AlRhTi in I4mm, No. 107 | ML-r²SCAN | worst-axis resistivity scaling figure of merit ρ0 × λ 43 ×10⁻¹⁶ Ω m²
ZnIrRu in Immm, No. 71 | ML-r²SCAN | worst-axis resistivity scaling figure of merit ρ0 × λ 18 ×10⁻¹⁶ Ω m²
Sn3IrAg2Mg3 in P-62m, No. 189 | ML-r²SCAN | worst-axis resistivity scaling figure of merit ρ0 × λ 21 ×10⁻¹⁶ Ω m²
AgMnTa2 in P21/m, No. 11 | ML-r²SCAN | worst-axis resistivity scaling figure of merit ρ0 × λ 34 ×10⁻¹⁶ Ω m²
Y3IrSc2 in R-3m, No. 166 | ML-r²SCAN | worst-axis resistivity scaling figure of merit ρ0 × λ 32 ×10⁻¹⁶ Ω m²
AlMgBaSi2 in I-4m2, No. 119 | ML-r²SCAN | worst-axis resistivity scaling figure of merit ρ0 × λ 31 ×10⁻¹⁶ Ω m²
CoPd4Ga5 in P4/mmm | ML-r²SCAN | worst-axis resistivity scaling figure of merit ρ0 × λ 15 ×10⁻¹⁶ Ω m²
Mn2WTa3 in P4/mmm, No. 123 | ML-r²SCAN | worst-axis resistivity scaling figure of merit ρ0 × λ 17 ×10⁻¹⁶ Ω m²
BaVN3 in Cmcm | ML-r²SCAN | worst-axis resistivity scaling figure of merit ρ0 × λ 355 ×10⁻¹⁶ Ω m²
Sc2Ta4Zn3C3 in C2/c | ML-r²SCAN | worst-axis resistivity scaling figure of merit ρ0 × λ 34 ×10⁻¹⁶ Ω m²
Al9Ni2 in P21/c, No. 14 | ML-r²SCAN | worst-axis resistivity scaling figure of merit ρ0 × λ 20 ×10⁻¹⁶ Ω m²
Al4Ca3Y in Pmma, No. 51 | ML-r²SCAN | worst-axis resistivity scaling figure of merit ρ0 × λ 31 ×10⁻¹⁶ Ω m²
Nb4SnTe8 in P63/mmc, No. 194 | ML-r²SCAN | worst-axis resistivity scaling figure of merit ρ0 × λ 88 ×10⁻¹⁶ Ω m²
Zn3Si2Ni2Ru2 in P-4m2 | ML-r²SCAN | worst-axis resistivity scaling figure of merit ρ0 × λ 26 ×10⁻¹⁶ Ω m²
ScPdYS3 in P21/m, No. 11 | ML-r²SCAN | worst-axis resistivity scaling figure of merit ρ0 × λ 541 ×10⁻¹⁶ Ω m²
Sn3ZnIr4La2 in P-4m2, No. 115 | ML-r²SCAN | worst-axis resistivity scaling figure of merit ρ0 × λ 29 ×10⁻¹⁶ Ω m²